Estimated by a model fitted to DFT

Calculations on Pt₃Sn(111) on a V-terminated SrVO₃(001) substrate with ML-estimated r2SCAN+rVV10 (remark: this method has passed no lab check, and failed one on pairs that react) yield a work of separation of 1.2 J/m².